Estimates, from a fitted model

For each compound: ML-estimated heat of formation [eV/at.]; ML-estimated Young's modulus E [GPa]; ML-estimated incompressibility [GPa]; ML-estimated Debye temperature θ_D [K]; ML-estimated thermal conductivity λ [W/(m K)]
CsGeS3 | -0.90 17.6 13.0 155 1.02
Li3EuF6 | -3.56 90 64 426 2.97
EuVTe4 | -0.80 33.9 32.4 151 1.22
ReHO4 | -1.43 27.4 18.9 215 2.61
Cr3Sb8IO19 | -1.68 88 58 322 2.07
Cd2O6 | -0.53 74 74 315 2.41
Ti2Si | -0.72 251 141 591 30.7
Co5Pt | -0.06 226 203 386 74
BiSeCl | -0.67 32.3 30.0 149 0.98
Cs8GeTe6 | -1.10 14.4 12.2 101 0.477
Cs3AlN2 | -0.44 25.0 24.6 144 1.13
Bi2Se1.6Te1.4 | -0.23 49.1 40.9 173 1.04
TaCa2GaN4 | -1.19 139 116 411 4.10
Ba3Pr3V2H9S17 | -1.28 42.5 35.2 242 0.72
ZnGa | -0.06 83 68 293 74
Cu2ScF7 | -2.78 69 40.9 354 2.32
Mn3IrPbO7 | -1.59 145 151 366 2.64
VIn3O7 | -2.04 152 147 410 2.26
Mg2Sb2O6 | -2.15 164 120 474 4.63
Li1.52In0.48 [Fd-3m] | -0.25 30.4 25.5 258 43.0
YCo | -0.17 89 78 292 13.9
K2TeF6 [Fm-3m] | -2.56 27.7 21.3 221 0.96
InHSe | -0.23 25.5 17.6 162 1.99
Ag2RuO3 | -0.66 67 121 243 2.90